Machine-learning estimates, not calculations

surrogate HSE predicts that In on Hf's site next to Sr on Hf's site in HfO2 (space group Pca21) (remark: shallow levels aren't counted) has an ε(-1/-3) − Ev of 1.54 eV.